β-Al0.75Ga1.25O3–β-Al1.25Ga0.75O3 heterointerface on a (010) β-Ga2S3 substrate; an ML model of a dielectric-dependent hybrid + spin-orbit coupling (remark: this method failed a lab check); conduction band offset E_c(β-Al1.25Ga0.75O3) − E_c(β-Al0.75Ga1.25O3) 0.5 eV
CuGePS (space group R3m, no. 160), Ru atom occupying a Cu lattice site; ML-HSE06 (remark: further charges may be stable); trap level E_t − E_v (+1/0) 0.4 eV